Estimated by a model fitted to DFT

Task: estimate the estimated r2SCAN+rVV10 result for a rhombohedral Ti₅Al₂C₃(0001)/TiO₂(101) (P4₂/mnm) junction (remark: this method failed a lab check: work of separation).
Answer: work of separation 3.5 J/m²

Q: What does estimated r2SCAN+rVV10 give for a Ca(111)/β-YF3-structured YF₃(001) stack (remark: this method failed a lab check: a work of adhesion's change between two substrates)?
A: The work of separation is 1 J/m².